Machine-learning estimates, not calculations

Pm-3m PaIr3(110) on Fm-3m Co2MnGa(110) by estimated r²SCAN+rVV10 -> separation work 4.87 J/m²
tetragonal CrO<sub>2</sub>(100) on an orthorhombic Ni<sub>3</sub>B(010) substrate by estimated r²SCAN+rVV10 -> separation work 2.51 J/m²